Neural-network predictions.

When CoHf2O5 (space group Fmm2) is calculated with ML-r2SCAN+U (remark: without LO-TO splitting), the highest phonon wavenumber at q = 0 (without LO–TO splitting) is 751 cm^-1.
We ran ML-r2SCAN+rVV10 on non-crystalline Nb$_{0.86}$Mg$_{0.14}$O$_{2.29}$ (remark: a learned potential made the glass) and found that its mass per unit volume is 4.2 g cm⁻³.
We ran ML-hybrid DFT (HSE06) on Zr3O3N2 (space group I4/mmm) and found that its predicted band-gap energy is 3.6 eV.
When non-crystalline Ge$_{24}$Te$_{76}$ is calculated with ML-r2SCAN with HSE06's shift (remark: a learned potential made the glass; this method failed a lab check), the predicted E$_g$ (Tauc) is 0.6 eV.